Estimates from a network trained on simulations (not simulated directly).

With ML-r2SCAN+U, we obtain for monoclinic MnGeO3 an energy offset of the next same-spin conduction band of 1.9 eV. With ML-r2SCAN+rVV10, we obtain for US4Br (P-1) an energy offset of the next same-spin conduction band of 0.0 eV. Calculations on GdPSeS3 (P21/m, monoclinic) with ML-r2SCAN+rVV10 yield an energy offset of the next same-spin conduction band of 0.2 eV. With ML-r2SCAN+U, we obtain for Mo2Hg2Cu2Ba3O12 (P63/mmc, hexagonal) an energy offset of the next same-spin conduction band of 0.0 eV.